Surrogate-model predictions

formula & method & remark & work of separation [J/m²] \\
\hline
ZrRu(100)/Hf(0001) interface & surrogate r²SCAN+rVV10 & - & 5.43 \\
Re(10-10)/tetragonal PbTiO3(100) interface & surrogate r²SCAN+rVV10 & this method failed a lab check: work of separation & 1.95 \\
Pt3Si(110)/TaSi2(10-11) interface & surrogate r²SCAN+rVV10 & - & 3.73 \\
ScNbO4(110)/Sr3BiN(110) interface & surrogate r²SCAN+rVV10 & - & 1.26 \\
ZnGa2Se4(100)/AgAuF4(100) interface & surrogate r²SCAN+rVV10 & - & 0.98 \\
NbSb2(10-1)/Al2TiO5(010) interface & surrogate r²SCAN+rVV10 & this method failed a lab check: work of separation & 0.62 \\
AlAs(110)/CdTe(110) interface & surrogate r²SCAN+rVV10 & - & 0.49 \\
Y(0001)/YAlO3(100) (orthorhombic perovskite structure) stack & surrogate r²SCAN+rVV10 & this method failed a lab check: a work of adhesion's change between two substrates & 2.02 \\
Nb3S4(10-10)/ZnO(10-10) interface & surrogate r²SCAN+rVV10 & this method failed a lab check: work of separation & 1.33 \\
SrAu2O4(110)/BaMg2Bi2(0001) interface & surrogate r²SCAN+rVV10 & - & 2.87 \\
Mo5Si3(110)/MgAu(110) interface & surrogate r²SCAN+rVV10 & - & 2.59 \\
Ni3Sn4(001)/GaAs(100) interface & surrogate r²SCAN+rVV10 & this method failed a lab check: work of separation & 1.26 \\
Ta(110)/AuZn(100) interface & surrogate r²SCAN+rVV10 & - & 3.62 \\
LaSn3(100)/MgPd(110) interface & surrogate r²SCAN+rVV10 & - & 1.87 \\
Nb(110)/BaO(100) interface & surrogate r²SCAN+rVV10 & this method failed a lab check: work of separation & 1.38 \\
Os(0001)/AlPO4(10−12) (berlinite structure) stack & surrogate r²SCAN+rVV10 & this method failed a lab check: a work of adhesion's change between two substrates & 1.03 \\